These calculated values have been blurred a little, so none is exact

Compound & Symmetry & Case & Functional & Remark & Result \\
\hline
ordered zinc-blende SiGe & - & S diffusing interstitially, q=0 & approximate HSE & The program warned of excitonic_instability at the lowest form or on the highest hop, so an electronic state may not be the lowest; At the highest saddle the closed shell isn't the lowest electronic state & energy barrier for three-dimensional migration 1.87 eV \\
HZO & Pc, monoclinic & Y–N complex (Y$_{\mathrm{Zr}}$–N$_{\mathrm{O}}$), ordered mixed crystal & approximate HSE & - & (0/1+) charge transition level above the VBM 2.06 eV \\